Within ML-r²SCAN, MgPt3B [R-3c] is found to have a states at Fermi level of 0.27 per eV per atom.

Within ML-r2SCAN shifted to the HSE06 gap + spin-orbit coupling, Cs2TcIBr5 [I4/mmm] is found to have a Abbe number of 6.

Within ML-r²SCAN, non-crystalline B$_{16}$Co$_{11}$Fe$_{73}$ (remark: a learned potential made the glass) is found to have a mean bond length of 2.49 Å.

Within ML-r2SCAN+rVV10, Tl3CdCl5 [I4/mcm] is found to have an estimated least direct gap of 3.4 eV.

a MoB/GaN(0001) Schottky junction was studied in ML-r2SCAN with HSE06 band edges (remark: this method failed a lab check), where its hole barrier equals 2.0 eV.

Within ML-r2SCAN+rVV10 with HSE06 band edges, tetragonal InGaSb$_{2}$(100) [zincblende (110)] covered by fcc Au(111) (remark: this method failed a lab check) is found to have a hole barrier of 0.1 eV.

Y$_{4}$Al$_{8}$InSiPd$_{6}$ [P$\bar{4}$m2] was studied in ML-r²SCAN, where its interband ε2 (3 eV) equals 10.

the AlAs$_{1-x}$P$_{x}$ (x = 0.1875)/Al$_{x}$Ga$_{1-x}$P (x = 0.9375) heterojunction on GaAs(110) was studied in ML-HSE06 + spin-orbit coupling, where its estimated first layer's gap equals 2.0 eV.